Learned estimates of DFT results for known or invented materials (not calculations)

Calculations on AlIr5Zr2B2 (P4/mbm) with ML-r²SCAN yield a rigidity modulus of 128 GPa.
With ML-r2SCAN+rVV10, we obtain for CuKGeS3 (P2221) a rigidity modulus of 18.5 GPa.
Calculations on GaCuCa (C2/m) with ML-r²SCAN yield a rigidity modulus of 28.3 GPa.
Calculations on Zn6FeCoRu4 (R-3) with ML-GGA-PBEsol yield a rigidity modulus of 71 GPa.